Machine-learning estimates, not calculations

monoclinic HfO2 (P21/c), vacancy of O next to interstitial Li; estimated HSE06; Eb (positive = bound) for V_O^× + Li_i^• ⇌ (V_O–Li_i)^• 0.69 eV